Estimates for ideal, clean interfaces

1. cubic VH2(111)/cubic Ti2C(111): ML-estimated r2SCAN+rVV10 interfacial work of separation 4.5 J/m²
2. full-Heusler Co2FeAl(100)/cubic ZnTe(110): ML-estimated r2SCAN+rVV10 (remark: this method failed a lab check: work of separation) interfacial work of separation 1.8 J/m²
3. cubic BaNbO3(100)/orthorhombic ZrSi(111): ML-estimated r2SCAN+rVV10 interfacial work of separation 1.8 J/m²
4. CrB-type NiB(111)/trigonal Sm2O2Se(01-11): ML-estimated r2SCAN+rVV10 (remark: this method failed a lab check: work of separation) interfacial work of separation 1.4 J/m²
5. tetragonal CuAl2(101)/cubic PtAl(100): ML-estimated r2SCAN+rVV10 interfacial work of separation 2.9 J/m²
6. cubic BP(100)/monoclinic MgV2O6(10-1): ML-estimated r2SCAN+rVV10 interfacial work of separation 1.6 J/m²
7. Pm-3m ScRh3(110) on F-43m BAs(110): ML-estimated r2SCAN+rVV10 (remark: this method failed a lab check: work of separation) interfacial work of separation 3.6 J/m²
8. Pm-3m CoAl(110) on Fm-3m NiSi2(110): ML-estimated r2SCAN+rVV10 interfacial work of separation 4.2 J/m²
9. CaF2-type NiSi2(110)/cubic Rb3AuO(110): ML-estimated r2SCAN+rVV10 (remark: this method failed a lab check: work of separation) interfacial work of separation 0.6 J/m²
10. K(110) bonded to YVO4(110): ML-estimated r2SCAN+rVV10 (remark: this method failed a lab check: a work of adhesion's change between two substrates) interfacial work of separation 0.7 J/m²
11. 413 MAX phase AlTi4N3(0001)/cubic NaBr(100): ML-estimated r2SCAN+rVV10 (remark: this method failed a lab check: work of separation) interfacial work of separation 0.6 J/m²
12. C49 HfGe2(001)/tetragonal MoO2(101): ML-estimated r2SCAN+rVV10 interfacial work of separation 2.1 J/m²